Machine-learning estimates, not calculations

A complex of F on the S sublattice and the Re-on-Mo substitution at nearest-neighbour separation in bulk 2H-MoS2 was studied in ML-estimated HSE06, where its binding energy (positive if they attract) (F_S(0) + Re_Mo(0) → F_S–Re_Mo(0)) equals 0.39 eV. The Ge_Zr-In_Zr complex in monoclinic ZrO2 in P21/c was studied in ML-HSE06, where its binding energy with the Fermi level at mid-gap equals 0.2 eV. The Bi_Si-Ti_Si pair in 4H-SiC was studied in ML-HSE06, where its binding energy when E_F lies at mid-gap equals 0.08 eV. Within ML-HSE06, one Sn atom in place of a host In atom as a nearest neighbour of Be occupying one In site in bixbyite In2O3 is found to have an energy gain upon Be_In(-1) + Sn_In(+1) → Be_In–Sn_In(0) of 0.43 eV. The Al_B-Ga_B complex in cubic BN was studied in estimated HSE06, where its E_B (neutral) equals -0.3 eV. Within ML-predicted HSE06, the nearest-neighbour pair of a vacancy on the Ge sublattice and one Sn atom in place of a host Ge atom in zinc-blende SiGe (an ordered alloy) is found to have a fixed-charge binding energy (q = -1) of 0.44 eV. Within ML-predicted HSE06, the Ni_Hf-C_i pair in monoclinic HfO2 is found to have a binding energy associated with Ni_Hf(-2) + C_i(+1) → Ni_Hf–C_i(-1) of 2.02 eV. Within surrogate HSE06, interstitial beryllium next to a Co_i interstitial in c-Si is found to have a binding energy for all-neutral constituents of 0.59 eV.